Within ML-DFT-r2SCAN, SrCuGa6 (P4/mmm) is found to have an elastic tensor component C44 of 37.6 GPa.